# ML estimates (not first-principles results)

compound  symmetry  system  theory  remark  result
CaYCuTeSe2  Cmcm, No. 63  yttrium-site tungsten  ML-r²SCAN+rVV10 with HSE06 band edges  further charges may be stable  donor level (+1/0) above Ev 0.52 eV
Ni with P in solid solution (550 K)  -  -  ML-r2SCAN meta-GGA  -  grain boundary segregation free energy -1.05 eV